## RbMg3InBr6Cl4 [Pmm2]
ML-r2SCAN+rVV10 results
hole effective mass m_h*: 2.63 mₑ

## Ba6Zn2MnHfMo2O18 [I4/mmm]
ML-r2SCAN results
hole effective mass m_h*: 1.91 mₑ

## TlLaTe2 [R-3m]
ML-r2SCAN+rVV10 results
hole effective mass m_h*: 0.277 mₑ

## Cs4NaReO6 [C2/m]
ML-r2SCAN results
hole effective mass m_h*: 7.8 mₑ

## C4H5BAg2O7 [P212121]
ML-r2SCAN+rVV10 results
hole effective mass m_h*: 6.3 mₑ

## LiAl(CN2)2 [P213]
ML-r2SCAN results
hole effective mass m_h*: 4.1 mₑ

## TiZnCuMoAs3O15 [P-1]
ML-r2SCAN results
hole effective mass m_h*: 9.0 mₑ

## GaAlCl4 [Pnna]
ML-r2SCAN+rVV10 results
hole effective mass m_h*: 4.1 mₑ

## FrCr5S8 [C2/m]
ML-r2SCAN results
hole effective mass m_h*: 2.34 mₑ

## ZnSiNiSnGe2O10 [P21/m]
ML-r2SCAN results
hole effective mass m_h*: 7.2 mₑ

## C9H3N3 [C2/c]
ML-r2SCAN+rVV10 results
hole effective mass m_h*: 3.9 mₑ

## C6H10Cl2N2O [P-1]
ML-r2SCAN+rVV10 results
hole effective mass m_h*: 6.3 mₑ